Machine-learning estimates, not calculations

[surrogate DFT-HSE06] corundum (alumina), substitutional Na impurity at the Al site adjacent to a substitutional Na impurity at the Al site: binding energy (Na_Al^{-2} + Na_Al^{-1} ⇌ (Na_Al-Na_Al)^{-3}, positive means attraction) = -0.1 eV
[surrogate DFT-HSE06] 4H-SiC in P63mc, Co on Si's site next to interstitial F (remark: shallow levels aren't counted): ε(+1/0) − E_v = 0.62 eV
[surrogate DFT-HSE06] monoclinic hafnium oxide, vanadium in an interstitial position adjacent to F in an interstitial position: binding energy (F_i^{-1} + vanadium_i^{+2} ⇌ (F_i-vanadium_i)^{+1}, positive means attraction) = 0.83 eV